Machine-learning estimates

ML-r2SCAN+rVV10 with HSE06 band edges gives the NiSi2(111) (Fm-3m)/TiS3(001) (P21/m) interface (remark: this method failed a lab check) an n-type barrier height of 0.22 eV.

ML-r2SCAN+rVV10 with HSE06 band edges gives the Ti(10-10) (P63/mmc)/ZrO2(100) (Pca21) interface (remark: this method failed a lab check) an n-type barrier height of 1.07 eV.

ML-r2SCAN+rVV10 with HSE06 band edges predicts that P63/mmc NiSb(10-10) on Pnnm CaCl2(010) (remark: this method failed a lab check) has an n-type barrier height of 3.55 eV.

ML-r2SCAN+rVV10 with HSE06 band edges predicts that the Pt(100) (Fm-3m)/Na3P(10-10) (P63/mmc) interface, fit 3 (remark: this method failed a lab check) has an n-type barrier height of -0.02 eV.

ML-r2SCAN+rVV10 with HSE06 band edges predicts that Ccce AuSn4(010) on C2/c Bi2Se3O10(110) (remark: this method failed a lab check) has an n-type barrier height of 1.11 eV.

ML-r2SCAN+rVV10 with HSE06 band edges gives P63/mmc C(0001) on Pnma SnS(100) (remark: this method failed a lab check) an n-type barrier height of 0.90 eV.

ML-r2SCAN+rVV10 with HSE06 band edges gives the LaPt2(110) (Fd-3m)/BiOF(001) (P4/nmm) interface (remark: this method failed a lab check) an n-type barrier height of 0.69 eV.

ML-r2SCAN+rVV10 with HSE06 band edges gives the Tb(0001) (P63/mmc)/Bi4Ge3O12(110) (I-43d) interface (remark: this method failed a lab check; 4f levels left out) an n-type barrier height of 1.29 eV.

ML-r2SCAN+rVV10 with HSE06 band edges gives Fm-3m Pt(111) on Immm Sr2PdO3(001) (remark: this method failed a lab check) an n-type barrier height of 0.94 eV.

ML-r2SCAN+rVV10 with HSE06 band edges predicts that I4/m Nb5Se4(110) on I-42d AgGaS2(101) (remark: this method failed a lab check) has an n-type barrier height of 0.83 eV.

ML-r2SCAN+rVV10 with HSE06 band edges gives P63/mmc Ti(10-10) on I4/mmm CaO2(001) (remark: this method failed a lab check) an n-type barrier height of 2.14 eV.

ML-r2SCAN+rVV10 with HSE06 band edges predicts that the In(101) (I4/mmm)/Ba3Nb2O8(01-15) (R-3m) interface (remark: this method failed a lab check) has an n-type barrier height of 1.89 eV.

ML-r2SCAN+rVV10 with HSE06 band edges gives the NiAl(111) (Pm-3m)/CuAlS2(101) (I-42d) interface (remark: this method failed a lab check) an n-type barrier height of 1.67 eV.

ML-r2SCAN+rVV10 with HSE06 band edges gives Pnma TiSi(210) on P-1 Fe3Al2Si3(001) (remark: this method failed a lab check) an n-type barrier height of 0.77 eV.

ML-r2SCAN+rVV10 with HSE06 band edges gives the YIr2(100) (Fd-3m)/LiF(100) (Fm-3m) interface (remark: this method failed a lab check) an n-type barrier height of 4.84 eV.

ML-r2SCAN+rVV10 with HSE06 band edges predicts that the CoAl(110) (Pm-3m)/KN3(100) (I4/mcm) interface, fit 2 (remark: this method failed a lab check) has an n-type barrier height of 2.48 eV.

ML-r2SCAN+rVV10 with HSE06 band edges predicts that the Hf(0001) (P63/mmc)/Ba2OTe(001) (P4/nmm) interface (remark: this method failed a lab check) has an n-type barrier height of -0.04 eV.

ML-r2SCAN+rVV10 with HSE06 band edges predicts that the YPt3(100) (Pm-3m)/SrO(100) (Fm-3m) interface (remark: this method failed a lab check) has an n-type barrier height of 1.87 eV.

ML-r2SCAN+rVV10 with HSE06 band edges gives the LiPb(01-12) (R-3m)/HfO2(001) (P42/nmc) interface (remark: this method failed a lab check) an n-type barrier height of 1.25 eV.

ML-r2SCAN+rVV10 with HSE06 band edges predicts that the YB12(100) (Fm-3m)/BaMg2Bi2(0001) (P-3m1) interface (remark: this method failed a lab check) has an n-type barrier height of 0.50 eV.

ML-r2SCAN+rVV10 with HSE06 band edges predicts that the TmIn3(110) (Pm-3m)/Bi2O2Se(103) (I4/mmm) interface (remark: this method failed a lab check; 4f levels left out) has an n-type barrier height of -0.64 eV.

ML-r2SCAN+rVV10 with HSE06 band edges predicts that the Na(110) (Im-3m)/SrTiO3(100) (Pm-3m) interface, fit 3 (remark: this method failed a lab check) has an n-type barrier height of 0.06 eV.

ML-r2SCAN+rVV10 with HSE06 band edges predicts that I-43d Y2C3(110) on P4mm CaTiO3(100) (remark: this method failed a lab check) has an n-type barrier height of 0.15 eV.

ML-r2SCAN+rVV10 with HSE06 band edges predicts that the ThIr5(10-10) (P6/mmm)/CaGe2O5(100) (P-1) interface (remark: this method failed a lab check) has an n-type barrier height of 0.69 eV.

ML-r2SCAN+rVV10 with HSE06 band edges predicts that Pm-3m TiIr3(100) on P41212 SiO2(001) (remark: this method failed a lab check) has an n-type barrier height of 3.37 eV.

ML-r2SCAN+rVV10 with HSE06 band edges predicts that the MgCu2(111) (Fd-3m)/CdF2(111) (Fm-3m) interface (remark: this method failed a lab check) has an n-type barrier height of 0.15 eV.

ML-r2SCAN+rVV10 with HSE06 band edges predicts that the Zn(0001) (P63/mmc)/RbSmSe2(11-20) (R-3m) interface (remark: this method failed a lab check; 4f levels left out) has an n-type barrier height of 0.76 eV.

ML-r2SCAN+rVV10 with HSE06 band edges predicts that the Au(111) (Fm-3m)/Y2Ti2O7(110) (Fd-3m) interface, fit 2 (remark: this method failed a lab check) has an n-type barrier height of 1.55 eV.

ML-r2SCAN+rVV10 with HSE06 band edges gives the PtAl(100) (P213)/IrAs3(100) (Im-3) interface (remark: this method failed a lab check) an n-type barrier height of 1.07 eV.

ML-r2SCAN+rVV10 with HSE06 band edges predicts that Pm-3m TiRu(100) on F-43m GaAs(110), fit 2 (remark: this method failed a lab check) has an n-type barrier height of 0.74 eV.

ML-r2SCAN+rVV10 with HSE06 band edges predicts that the Pt(100) (Fm-3m)/KCl(100) (Fm-3m) interface, fit 2 (remark: this method failed a lab check) has an n-type barrier height of 2.92 eV.

ML-r2SCAN+rVV10 with HSE06 band edges predicts that the WC(10-10) (P-6m2)/NaI(100) (Fm-3m) interface (remark: this method failed a lab check) has an n-type barrier height of 3.43 eV.